These calculated values have been blurred a little, so none is exact.

Using approximate DFT-r2SCAN, we find that the upper bound on the migration barrier (in all three dimensions) for interstitial Ar diffusion in hafnium zirconate (Pc, ordered ferroelectric, charge state 0) (remark: r2SCAN's barrier changed by -0.35 eV from the smaller supercell to the larger, so it may not be converged in the cell's size) is about 2.66 eV.
For Al migration by the interstitial mechanism in GeO2 (P42/mnm, rutile, charge +3), the upper bound on the migration barrier (in all three dimensions) at the approximate DFT-r2SCAN level of theory is about 1.53 eV.
When interstitial B diffusion in zinc(II) oxide (P6_3mc, wurtzite, charge state +3) is treated with approximate DFT-r2SCAN, the upper bound on the migration barrier (in all three dimensions) is about 1.61 eV.
Based on approximate DFT-r2SCAN, the upper bound on the migration barrier (in all three dimensions) for interstitial Ru diffusion in germanium oxide (P4_2/mnm, rutile, charge state +2) is estimated at about 3.1 eV.
Q: What is the approximate DFT-r2SCAN upper bound on the migration barrier (in all three dimensions) for vacancy-mediated N diffusion on the O sublattice in beryllia (P6_3mc, wurtzite, charge state +1)? A: 2.55 eV.
For a system consisting of Br migration by the interstitial mechanism in Ga2O3 (C2/m, β-phase, charge +1), the approximate DFT-r2SCAN upper bound on the migration barrier (within the (2 0 -1) plane) is 1.72 eV.
The entry for vacancy-mediated Ga diffusion on the Si sublattice in carborundum (P6_3mc, 4H, charge state -2, unpaired electrons: 3) (remark: The lowest form has the vacancy as far from the guest as the definition allows, so they may repel, and be kept together only by the definition; At the lowest form or the saddle a carrier is only weakly bound, and spreads over much of the supercell; If the spin changes on the way, to 1 unpaired electrons, the barrier in r2SCAN could be as low as 3.64 eV; If the spin changes on the way, to 1 unpaired electrons, the barrier in HSE06 could be as low as 3.52 eV) records the approximate DFT-r2SCAN upper bound on the migration barrier (in all three dimensions) as about 4.9 eV.
If approximate DFT-r2SCAN is used for vacancy-mediated Si diffusion on the Al sublattice in aluminium oxide (C2/m, θ-phase, charge state -2), the resulting upper bound on the migration barrier (within the (1 0 0) plane) is 4.1 eV.
Going by approximate DFT-r2SCAN, the upper bound on the migration barrier (in all three dimensions) for interstitial Ar diffusion in gallium(III) nitride (P6_3mc, wurtzite, charge state 0) should be 1.61 eV.
The entry for interstitial Cu diffusion in titania (P4_2/mnm, rutile, charge state +1) records the approximate DFT-r2SCAN upper bound on the migration barrier (in all three dimensions) as 1.4 eV.
If approximate DFT-r2SCAN is used for S migration by the vacancy mechanism in Si2N2O (Cmc21, orthorhombic, on N's site, paired with a vacancy of N, charge +2) (remark: At the highest saddle the closed shell isn't the lowest electronic state), the resulting upper bound on the migration barrier (within the (1 0 0) plane) is 4.61 eV.
When interstitial Br diffusion in stannic oxide (P4_2/mnm, rutile, charge state +1) is treated with approximate DFT-r2SCAN, the upper bound on the migration barrier (in all three dimensions) is about 0.70 eV.
The table lists the approximate DFT-r2SCAN upper bound on the migration barrier (in all three dimensions) for Cl migration by the interstitial mechanism in GeO2 (P42/mnm, rutile, charge +1) as about 1.0 eV.
Method: approximate DFT-r2SCAN; property: upper bound on the migration barrier (in all three dimensions); structure: interstitial Cl diffusion in carborundum (P6_3mc, 4H, charge state +1); value: about 2.13 eV.
We consider vacancy-mediated Ge diffusion on the Ni sublattice in nickel monosilicide (Pnma, orthorhombic), for which the approximate DFT-r2SCAN upper bound on the migration barrier (within the (0 0 1) plane) is 2.4 eV.
Approximate DFT-r2SCAN puts the upper bound on the migration barrier (within the (2 0 -1) plane) for interstitial Be diffusion in gallia (C2/m, β-phase, charge state +2) at 1.67 eV.
